These calculated values have been blurred a little, so none is exact

compound	space group	system	method	remark	result
trigonal SiO₂ (silicon dioxide)	P3₂21, no. 154	migration of the Cu interstitial, α-quartz, +1 charge state	approximate r2SCAN meta-GGA	-	migration energy barrier along the [0 0 1] direction 0.27 eV
orthorhombic Si₂N₂O (disilicon dinitride oxide)	Cmc2₁, no. 36	migration of the C interstitial, orthorhombic, -2 charge state	approximate HSE06 hybrid DFT	-	migration energy barrier along the [0 0 1] direction 2.08 eV
SiC	P63mc	Br migration by the interstitial mechanism, 4H, charge -1	approximate HSE06 hybrid DFT	-	Em in the (0 0 1) plane 0.9 eV
hexagonal Si₃N₄ (trisilicon tetranitride)	P6₃/m, no. 176	migration of the Be interstitial, β-phase, +2 charge state	approximate HSE06 hybrid DFT	-	migration energy barrier along the [0 0 1] direction 0.4 eV
Pt (platinum)	-	diffusion of the W_{Pt}-Vac_{Pt} complex	approximate r2SCAN meta-GGA	-	3D migration energy barrier Em 2.81 eV
TaN	P-6m2	W migration by the vacancy mechanism, WC-type, on Ta's site, paired with a vacancy of Ta	approximate r2SCAN meta-GGA	-	migration energy barrier along the [0 0 1] direction 3.97 eV
cubic CaF₂ (calcium difluoride)	Fm-3m, no. 225	migration of the Ar interstitial, fluorite-type, neutral	approximate HSE06 hybrid DFT	-	3D migration energy barrier Em 0.97 eV
rhombohedral LaAlO₃ (lanthanum aluminum oxide)	R-3c, no. 167	migration of the Be interstitial, rhombohedral, +2 charge state	approximate r2SCAN meta-GGA	-	3D migration energy barrier Em 0.91 eV
Ru (ruthenium metal)	-	diffusion of the Ti_{Ru}-Vac_{Ru} complex	approximate r2SCAN meta-GGA	-	3D migration energy barrier Em 2.35 eV
WS2	P63/mmc	Ag migration by the interstitial mechanism, bulk 2H, charge +1	approximate HSE06 hybrid DFT	-	Em in the (0 0 1) plane 0.47 eV
GaP (gallium(III) phosphide)	-	diffusion of the As_{P}-Vac_{P} complex, +1 charge state	approximate r2SCAN meta-GGA	-	3D migration energy barrier Em 2.89 eV
cubic ZnS (zinc(II) sulfide)	F-43m, no. 216	migration of the Cl interstitial, zinc-blende, +1 charge state	approximate HSE06 hybrid DFT	-	3D migration energy barrier Em 0.92 eV
tetragonal TiO₂ (titania)	P4₂/mnm, no. 136	migration of the P interstitial, rutile, +5 charge state	approximate HSE06 hybrid DFT	In r2SCAN a form with the displaced host atom further from the guest, or the host further rearranged, lies up to 0.5 eV below the lowest compact form	migration energy barrier along the [0 0 1] direction 0.24 eV
ZnO	P63mc	Be migration by the vacancy mechanism, wurtzite, on Zn's site, paired with a vacancy of Zn, charge -2	approximate r2SCAN meta-GGA	-	3D migration energy barrier Em 1.75 eV
cubic In₂O₃ (indium sesquioxide)	Ia-3, no. 206	migration of the Mn interstitial, bixbyite, +3 charge state, unpaired electrons: 4	approximate r2SCAN meta-GGA	r2SCAN's barrier changed by +0.40 eV from the smaller supercell to the larger, so it may not be converged in the cell's size	3D migration energy barrier Em 0.3 eV
orthorhombic TiSi₂ (titanium disilicide)	Fddd, no. 70	diffusion of the Co_{Ti}-Vac_{Ti} complex, C54	approximate r2SCAN meta-GGA	The search reached its limit of time before it had tried every likely hop, so a lower path is likelier than usual	migration energy barrier along the [1 -1 0] direction 4.12 eV
monoclinic ZrO₂ (zirconium oxide)	P2₁/c, no. 14	diffusion of the Nb_{Zr}-Vac_{Zr} complex, monoclinic, -3 charge state	approximate r2SCAN meta-GGA	-	migration energy barrier along the [0 0 1] direction 3.12 eV
hexagonal MoS₂ (molybdenum(IV) sulfide)	P6₃/mmc, no. 194	migration of the In interstitial, bulk 2H, +1 charge state	approximate HSE06 hybrid DFT	r2SCAN's barrier changed by -0.25 eV from the smaller supercell to the larger, so it may not be converged in the cell's size	Em in the (0 0 1) plane 1.19 eV
tetragonal GaInAs₂	P-4m2, no. 115	migration of the vanadium interstitial, ordered zinc-blende, +2 charge state, unpaired electrons: 3	approximate r2SCAN meta-GGA	-	Em in the (0 0 1) plane 0.66 eV
InGaZnO4	P2/m	As migration by the interstitial mechanism, ordered crystalline, charge +3	approximate r2SCAN meta-GGA	-	migration energy barrier along the [0 1 0] direction 1.69 eV
cubic NiSi₂ (nickel disilicide)	Fm-3m, no. 225	diffusion of the Pt_{Ni}-Vac_{Ni} complex, fluorite-type	approximate r2SCAN meta-GGA	In r2SCAN the search met a form with two or more host atoms on other elements' sites, 3.0 eV under the path's top; The r2SCAN search in 96 sites also met a path whose top is at only about 2.9 eV	3D migration energy barrier Em 3.58 eV
tetragonal HfSiO₄ (hafnium orthosilicate)	I4₁/amd, no. 141	migration of the In interstitial, zircon-type, +1 charge state	approximate r2SCAN meta-GGA	-	migration energy barrier along the [0 0 1] direction 0.39 eV
cubic ZrN (zirconium mononitride)	Fm-3m, no. 225	vacancy-mediated vanadium diffusion on the Zr sublattice, rock-salt	approximate r2SCAN meta-GGA	The lowest form has the vacancy as far from the guest as the definition allows, so they may repel, and be kept together only by the definition	3D migration energy barrier Em 4.04 eV
rhombohedral YOF (yttrium oxide fluoride)	R-3m, no. 166	migration of the Cr interstitial, rhombohedral, +3 charge state, unpaired electrons: 3	approximate HSE06 hybrid DFT	r2SCAN's barrier changed by +0.56 eV from the smaller supercell to the larger, so it may not be converged in the cell's size; In r2SCAN the search met a form with two or more host atoms on other elements' sites, 2.6 eV under the path's top	Em in the (0 0 1) plane 3.44 eV
cubic BN (boron nitride)	F-43m, no. 216	diffusion of the In_{B}-Vac_{B} complex, zinc-blende, -3 charge state	approximate r2SCAN meta-GGA	-	3D migration energy barrier Em 2.88 eV
CdTe (cadmium(II) telluride)	-	migration of the Fe interstitial, +2 charge state, unpaired electrons: 4	approximate r2SCAN meta-GGA	The search reached its limit of time before it had tried every likely hop, so a lower path is likelier than usual	3D migration energy barrier Em 0.17 eV
Ge (germanium)	-	migration of the Cl interstitial, +1 charge state	approximate r2SCAN meta-GGA	-	3D migration energy barrier Em 1.96 eV
ZnSe (zinc(II) selenide)	-	diffusion of the N_{Se}-Vac_{Se} complex, +1 charge state	approximate r2SCAN meta-GGA	-	3D migration energy barrier Em 3.04 eV
cubic SiGe	F-43m, no. 216	migration of the Zr interstitial, ordered zinc-blende, neutral, unpaired electrons: 2	approximate HSE06 hybrid DFT	-	3D migration energy barrier Em 2.14 eV
cubic C (carbon)	Fd-3m, no. 227	migration of the Sn interstitial, diamond-cubic, neutral, unpaired electrons: 2	approximate r2SCAN meta-GGA	If the spin changes on the way, to 0 unpaired electrons, the barrier in r2SCAN could be as low as 5.76 eV; If the spin changes on the way, to 0 unpaired electrons, the barrier in HSE06 could be as low as 5.79 eV; In r2SCAN, in the smaller cell, this record's own spin lies at only 5.92 eV at the highest saddle of the path with 0 unpaired electrons	3D migration energy barrier Em 7 eV
GaSb (gallium(III) antimonide)	-	migration of the Cr interstitial, +1 charge state, unpaired electrons: 5	approximate r2SCAN meta-GGA	-	3D migration energy barrier Em 0.45 eV
GaAs (gallium(III) arsenide)	-	migration of the Si interstitial, +2 charge state	approximate r2SCAN meta-GGA	-	3D migration energy barrier Em 1.1 eV